Surrogate-model predictions

quartz-type GeO2, Na at a site normally held by Ge next to interstitial H | ML-predicted HSE06 (remark: shallow levels aren't counted) | CBM-referenced depth of ε(+2/+1) 4.85 eV
HfZrO4 (Pc), substitutional Al on the Zr site paired with Ca substituting for Zr at nearest-neighbour distance, an ordered alloy | ML-estimated HSE06 | binding energy (attraction positive) for Al_Zr(0) + Ca_Zr(0) → Al_Zr–Ca_Zr(0) 1.19 eV
β-Ga2O3, Al on Ga's site next to Mo on Ga's site | surrogate HSE06 | charge-conserving binding energy for Al_Ga(0) + Mo_Ga(+2) → Al_Ga–Mo_Ga(+2) -0.04 eV
rutile (TiO2), calcium on the titanium site next to an extra, interstitial beryllium atom | ML-predicted HSE06 (remark: shallow levels aren't counted) | transition level above valence band (+2/0) 0.47 eV
alpha-Al2O3 (R-3c), interstitial Be next to interstitial Cl | ML-predicted HSE06 | binding energy with the Fermi level at the conduction band's bottom 0.73 eV
zircon, ZrSiO4, Ni_Zr substitutional defect with a single Sr atom replacing Si as its nearest neighbour | surrogate HSE06 | charge-neutral pair binding energy 1.86 eV
SiO2, N(i), q = +3, α-quartz | surrogate HSE06 | migration barrier 1.22 eV
2H-WS2, C occupying one W site in the first coordination shell of the Mn_i defect | surrogate HSE06 | E_B (neutral) 3.22 eV